Learned estimates of DFT results for materials that may not exist (not first-principles results)

At the ML-r2SCAN+rVV10 level, a film of IrO2(100) on Ni3Sn4(001), coincidence cell 2 (remark: this method failed a lab check) shows a work of separation of 2.36 J/m².
According to ML-r2SCAN meta-GGA, LaMgIn17 in R3m has a plasma frequency of 4.71 eV.